Task: estimate the ML-r²SCAN result for the (01-15) surface of LaAl3C3 (space group R3m) (from the bulk band edges).
Answer: ionization potential 3.47 eV

Task: estimate the ML-r²SCAN result for the (001) face of P2NO3F3 (space group P21) (from the bulk band edges).
Answer: ionization potential 8.98 eV

Q: What does ML-r²SCAN give for the (100) face of ScSi2B12 (space group Pnma) (from the bulk band edges)?
A: The ionization potential is 5.17 eV.

Q: What does ML-r2SCAN+U give for the (0001) face of CsVW2O8 (space group P-3) (from the bulk band edges)?
A: The ionization potential is 3.80 eV.

Q: What does ML-HSE06 give for the (110) face of Zn2Tl3Br7 (space group I4/mmm) (from the bulk band edges)?
A: The ionization potential is 7.00 eV.

Task: estimate the ML-HSE06 result for the (201) face of RbK2Sb3Te4 (space group Pnma) (from the bulk band edges).
Answer: ionization potential 4.32 eV

Q: What does ML-r²SCAN give for the (010) face of RuTeSe (space group Pca21) (from the bulk band edges)?
A: The ionization potential is 5.18 eV.

Task: estimate the ML-r²SCAN result for the (130) surface of Sr3BiRu2O9 (space group C2/c) (from the bulk band edges).
Answer: ionization potential 4.63 eV

Q: What does ML-HSE06 give for the (100) face of GaAcO3 (space group Pm-3m) (from the bulk band edges)?
A: The ionization potential is 5.65 eV.

Task: estimate the ML-HSE06 result for the (102) face of AgGa2Cd4LiS8 (space group P2) (from the bulk band edges).
Answer: ionization potential 6.62 eV

Task: estimate the ML-HSE06 result for the (20-1) face of BaSiP2O8 (space group C2/m) (from the bulk band edges).
Answer: ionization potential 9.26 eV

Task: estimate the ML-HSE06 result for the (113) face of SnPbTe2 (space group P4/mmm) (from the bulk band edges).
Answer: ionization potential 4.05 eV

Task: estimate the ML-HSE06 result for the (010) surface of Sr2CdAsP (space group Cmc21) (from the bulk band edges).
Answer: ionization potential 3.10 eV

Task: estimate the ML-r²SCAN result for the (112) surface of CaSr2AlO4F (space group I4/mcm) (from the bulk band edges).
Answer: ionization potential 3.69 eV

Task: estimate the ML-HSE06 result for the (10-11) face of Ho3Se4O12F (space group P63mc) (from the bulk band edges) (remark: 4f levels left out).
Answer: ionization potential 7.71 eV

Q: What does ML-HSE06 give for the (21-32) face of Sc3Rb3Te2Se4 (space group P-3m1) (from the bulk band edges)?
A: The ionization potential is 4.07 eV.

Q: What does ML-HSE06 give for the (100) surface of Cd2SiN4 (space group Pnma) (from the bulk band edges)?
A: The ionization potential is 5.35 eV.

Q: What does ML-HSE06 give for the (101) face of Lu3SbS6 (space group C2) (from the bulk band edges)?
A: The ionization potential is 5.92 eV.

Task: estimate the ML-r2SCAN+rVV10 result for the (111) face of C12H5Cl5 (space group P-1) (from the bulk band edges).
Answer: ionization potential 5.93 eV

Task: estimate the ML-HSE06 result for the (10-1) face of ZnMnP2O8 (space group P21/m) (from the bulk band edges).
Answer: ionization potential 9.21 eV

Task: estimate the ML-HSE06 result for the (110) face of Dy3O4I (space group P4/mmm) (from the bulk band edges) (remark: 4f levels left out).
Answer: ionization potential 5.76 eV

Task: estimate the ML-HSE06 result for the (010) surface of CuCrO3Cl (space group Cc) (from the bulk band edges).
Answer: ionization potential 7.88 eV

Task: estimate the ML-r²SCAN result for the (010) face of Ta2MgO4 (space group Pbcm) (from the bulk band edges).
Answer: ionization potential 2.61 eV

Q: What does ML-r²SCAN give for the (001) face of BeAlWO5H (space group P21/c) (from the bulk band edges)?
A: The ionization potential is 6.82 eV.

Task: estimate the ML-HSE06 result for the (001) face of TaBaO3Cl (space group P-1) (from the bulk band edges).
Answer: ionization potential 7.61 eV

Q: What does ML-HSE06 give for the (21-31) surface of SrMoF6 (space group R-3) (from the bulk band edges)?
A: The ionization potential is 7.23 eV.

Q: What does ML-r²SCAN give for the (001) face of Al2CaB4O10 (space group P-1) (from the bulk band edges)?
A: The ionization potential is 7.43 eV.

Task: estimate the ML-r2SCAN+rVV10 result for the (001) surface of Rb2HgI4 (space group P21/m) (from the bulk band edges).
Answer: ionization potential 5.43 eV

Task: estimate the ML-r2SCAN+U result for the (010) face of InNaF4 (space group P21/c) (from the bulk band edges).
Answer: ionization potential 9.38 eV

Q: What does ML-HSE06 give for the (110) face of BeLi2Cl4 (space group I-4) (from the bulk band edges)?
A: The ionization potential is 9.10 eV.

Q: What does ML-r²SCAN give for the (110) face of ZrHfCa2O6 (space group Fm-3m) (from the bulk band edges)?
A: The ionization potential is 6.19 eV.

Task: estimate the ML-HSE06 result for the (010) face of SnAl2O5 (space group Cmc21) (from the bulk band edges).
Answer: ionization potential 9.44 eV